These calculated values have been blurred a little, so none is exact.

The value we adopt for the approximate DFT (r2SCAN) migration barrier in all three dimensions of Ga_i diffusion in zincblende boron nitride (F-43m, q = +1) is 5.5 eV.
For Ga_i diffusion in zincblende zinc monosulfide (F-43m, q = +1), the migration barrier in all three dimensions at the approximate DFT (r2SCAN) level of theory is about 0.2 eV.
Density functional theory with approximate hybrid DFT (HSE06) puts the migration barrier in all three dimensions for interstitial vanadium diffusion in diamond-cubic carbon (Fd-3m, q = +1) at 2.78 eV.
Approximate hybrid DFT (HSE06) Em along [1 0 0] for Ti migration by the interstitial mechanism in HfZrO4 (Pc, ordered ferroelectric, charge +2, unpaired electrons: 2) (remark: r2SCAN's barrier changed by +0.37 eV from the smaller supercell to the larger, so it may not be converged in the cell's size; If the spin changes on the way, to 0 unpaired electrons, the barrier in r2SCAN could be as low as 2.49 eV; If the spin changes on the way, to 0 unpaired electrons, the barrier in HSE06 could be as low as 2.69 eV): about 3.0 eV.
For Pd_i diffusion in zincblende zinc monoselenide (F-43m, q = 0) (remark: The lowest form's or the saddle's largest moves, in the smaller cell and then in HSE06, add up to over 0.8 Å, so HSE06's value is less sure), we find the approximate DFT (r2SCAN) migration barrier in all three dimensions to be 0.32 eV.
The Em in the (0 0 1) plane for Ga_i diffusion in 4H-carborundum (P63mc, q = +3), according to approximate hybrid DFT (HSE06), is about 1.61 eV.
For the migration barrier in all three dimensions of Cu migration by the interstitial mechanism in Y2O3 (Ia-3, bixbyite, charge +1) (remark: The test that the top is a first-order saddle didn't settle), approximate DFT (r2SCAN) yields about 0.44 eV.
The short answer is that the approximate DFT (r2SCAN) Em in the (0 0 1) plane for Li_i diffusion in rhombohedral yttrium oxide fluoride (R-3m, q = +1) (remark: The lowest form's or the saddle's largest moves, in the smaller cell and then in HSE06, add up to over 0.8 Å, so HSE06's value is less sure) is 1.5 eV.
With exchange and correlation described by approximate DFT (r2SCAN), the Em along [0 1 0] for Sb_i diffusion in ordered crystalline indium gallium zinc oxide (P2/m, q = +5) (remark: In r2SCAN a form with the displaced host atom further from the guest, or the host further rearranged, lies up to 0.8 eV below the lowest compact form; The lowest form's or the saddle's largest moves, in the smaller cell and then in HSE06, add up to over 0.8 Å, so HSE06's value is less sure) is 2.50 eV.
In the case of vacancy-mediated vanadium diffusion on the Ti sublattice in C54 titanium disilicide (Fddd), the Em along [0 1 1] from approximate DFT (r2SCAN) is about 4.66 eV.
